# Learned estimates of DFT results for possibly hypothetical materials (not calculations)

ZrCo₂/3C-SiC(001) interface by ML-r2SCAN with HSE06 band edges (remark: this method failed a lab check) => φ_Bn 0.48 eV
NbMnGe on Ge(001) by ML-r2SCAN with HSE06 band edges (remark: this method failed a lab check) => φ_Bn 0.55 eV
ZrRh₃/H-terminated diamond(001) interface by ML-r2SCAN with HSE06 band edges (remark: this method failed a lab check) => φ_Bn 4.33 eV
V3Pd on F-terminated diamond(111) by ML-r2SCAN with HSE06 band edges (remark: this method failed a lab check) => φ_Bn 0.50 eV
Pt₃In/InAlP₂(001) interface by ML-r2SCAN with HSE06 band edges (remark: this method failed a lab check) => φ_Bn 1.20 eV
CuS₂/6H-SiC(0001) interface by ML-r2SCAN with HSE06 band edges (remark: this method failed a lab check) => φ_Bn 0.45 eV
Ti₃Pd₅/AlN(0001̄) interface by ML-r2SCAN with HSE06 band edges (remark: this method failed a lab check) => φ_Bn 2.46 eV
MoNi₄/InAlAs₂(110) interface by ML-r2SCAN with HSE06 band edges (remark: this method failed a lab check) => φ_Bn 0.48 eV
YRh₅/4H-SiC(0001̄) interface by ML-r2SCAN with HSE06 band edges (remark: this method failed a lab check) => φ_Bn 1.08 eV
PdSn4 on ZnO(000-1) by ML-r2SCAN with HSE06 band edges (remark: this method failed a lab check) => φ_Bn 0.19 eV
Hf₂Au/GaN(101̄0) interface by ML-r2SCAN with HSE06 band edges (remark: this method failed a lab check) => φ_Bn 0.62 eV
YIr on Si(110), with segregated Sb by ML-r2SCAN with HSE06 band edges (remark: this method failed a lab check) => φ_Bn 0.34 eV